Predictions of a model fitted to DFT for possibly hypothetical materials (not first-principles results)

Within ML-r2SCAN, CaSeMgZn (space group P4mm) is found to have a mean interband ε2 from 800 to 2500 nm of 22.
the La-Pt-Sn compound La2Pt3Sn (space group Pmm2) was studied in ML-r2SCAN, where its mean interband ε2 from 800 to 2500 nm equals 34.
Y8V3Ga10Pt (space group P63/mmc) was studied in ML-r2SCAN, where its mean interband ε2 from 800 to 2500 nm equals 33.
the Th-Au compound Th2Au (space group I4/mcm) was studied in ML-r2SCAN, where its mean interband ε2 from 800 to 2500 nm equals 73.
Within ML-r2SCAN, ScRhAg11 (space group C2/m) is found to have a mean interband ε2 from 800 to 2500 nm of 45.
Sr2Zn3SnGe4 (space group P-4m2) was studied in ML-r2SCAN, where its mean interband ε2 from 800 to 2500 nm equals 17.
the neodymium rhenium carbide Nd2Re3C6 (space group C2/c) was studied in ML-r2SCAN, where its mean interband ε2 from 800 to 2500 nm equals 20.
Within ML-r2SCAN, the silver gallium selenide AgGa4Se5 (space group P63/mmc) is found to have a mean interband ε2 from 800 to 2500 nm of 4.